README: all listed values are machine-learned estimates of what the stated method would give and should not be cited as calculations or measurements. Some random noise has been added.

For Si on N's site next to interstitial Ti in wurtzite GaN (P63mc), the estimated HSE06 complex binding energy (neutral pair from neutral constituents, energy cost of separating the pair) is about 3.9 eV.
[estimated HSE06] The binding energy (positive if they attract) (between neutral defects) for a pair made of As incorporated on the N sublattice and a Ta interstitial (As<sub>N</sub>–Ta<sub>i</sub>) in c-boron nitride is 0.61 eV.
Within estimated HSE06, the pairing energy for neutral defects (energy released on pairing) for the Cl-Mg pair (Cl_O–Mg_N) in sinoite (disilicon dinitride oxide) comes to 3.51 eV.
In the case of Mo_i-Fe_Ga in wurtzite gallium nitride, the binding energy of the complex for neutral defects (> 0 is attractive) from estimated HSE06 is about 3.21 eV.
The predicted binding energy Eb for neutral defects (positive means attraction) for a P–Ba defect pair (P_S–Ba_Mo) in 2H-MoS₂, using estimated HSE06, is about 0.64 eV.
With exchange and correlation described by estimated HSE06, the Eb (> 0 is attractive) for neutral pair from neutral constituents for C on O's site next to Sb on Si's site in HfSiO4 (I41/amd) is about 4.54 eV.
For H_O–Pt_i in tetragonal germanium oxide, the complex binding energy (neutral pair from neutral constituents, positive means attraction) expected from estimated HSE06 is about 4.9 eV.
Note that the estimated HSE06 association energy for neutral defects (> 0 is attractive) for the Au–C complex (AuSn–CSn) in tetragonal tin(II) oxide is 0.06 eV.
Based on estimated HSE06, the binding energy (positive if they attract) (between neutral defects) for the Bi(Ca)–Co(i) pair in CaF2 (Fm-3m, No. 225) is estimated at 0.76 eV.
Within estimated HSE06, the binding energy Eb (neutral defects, energy released on pairing) for S at an interstitial site paired with Co at an interstitial site in CuAu-type In0.5Ga0.5As (an ordered alloy) comes to 1.3 eV.
Method: estimated HSE06; property: binding energy of the complex (energy released on pairing) for neutral defects; structure: a defect pair of an interstitial chromium atom and zirconium-site iron (Cr_i–Fe_Zr) in ordered Hf0.5Zr0.5O2 (Pc, an ordered alloy); value: about 7.4 eV.
[estimated HSE06] The pairing energy (neutral pair from neutral constituents, isolated defects minus complex) for Ba on Ca's site next to Se on F's site in CaF2 (Fm-3m) is -0.6 eV.
The predicted binding energy (separated minus paired, all defects neutral) for Cr on the W sublattice and the W monovacancy on neighbouring sites in 1L-WSe2, using estimated HSE06, is about 0.3 eV.
Property: pair binding energy (positive means attraction) for neutral pair from neutral constituents; system: a defect pair of O-site Se and interstitial Fe (Se_{O}–Fe_{i}) in beta-gallium(III) oxide; estimated HSE06 value: -0.4 eV.
